Machine-learning estimates, not calculations

C54 titanium disilicide, diffusion of silicon-site silver via silicon vacancies by surrogate DFT (r2SCAN) -> migration barrier 1.34 eV
rutile germania, $\mathrm{Y_{i}}$ migration, charge state +3 by estimated DFT (r2SCAN) -> migration barrier 0.86 eV
corundum aluminum oxide, $\mathrm{Te_{i}}$ migration, charge state 0 by ML-estimated hybrid DFT (HSE06) -> migration barrier 1.45 eV
zinc-blende ZnSe, $\mathrm{Fe_{i}}$ migration, charge state +1 by ML-predicted DFT (r2SCAN) -> migration barrier 0.32 eV
Ir (Fm-3m), Ag migration by the vacancy mechanism, fcc, on Ir's site, paired with a vacancy of Ir by ML-estimated DFT (r2SCAN) -> migration barrier 2.5 eV
diamond-cubic carbon, diffusion of carbon-site manganese via carbon vacancies, charge state 0 by ML-estimated DFT (r2SCAN) -> migration barrier 7.99 eV
InP (F-43m), Ni migration by the interstitial mechanism, zinc-blende, charge 0 by ML-DFT (r2SCAN) -> migration barrier 0.75 eV
monoclinic hafnia, $\mathrm{Pd_{i}}$ migration, charge state +3 by ML-predicted DFT (r2SCAN) -> migration barrier 3.56 eV
zinc-blende boron arsenide, diffusion of boron-site hafnium via boron vacancies, charge state -1 by estimated hybrid DFT (HSE06) -> migration barrier 3.67 eV
zinc-blende gallium(III) phosphide, diffusion of gallium-site niobium via gallium vacancies, charge state -1 by ML-estimated DFT (r2SCAN) -> migration barrier 2.18 eV
4H-silicon carbide, $\mathrm{Cr_{i}}$ migration, charge state +3 by ML-predicted DFT (r2SCAN) -> migration barrier 2.95 eV
bixbyite indium(III) oxide, $\mathrm{Cd_{i}}$ migration, charge state +2 by ML-DFT (r2SCAN) -> migration barrier 0.71 eV
wurtzite gallium(III) nitride, $\mathrm{Ru_{i}}$ migration, charge state +4 by estimated DFT (r2SCAN) -> migration barrier 2.14 eV
diamond-cubic silicon, $\mathrm{Cr_{i}}$ migration, charge state +1 by estimated hybrid DFT (HSE06) -> migration barrier 0.74 eV
zinc-blende boron nitride, $\mathrm{Co_{i}}$ migration, charge state +1 by ML-DFT (r2SCAN) -> migration barrier 1.76 eV
garnet Y$_3$Al$_5$O$_{12}$, $\mathrm{Bi_{i}}$ migration, charge state +3 by ML-estimated DFT (r2SCAN) -> migration barrier 1.45 eV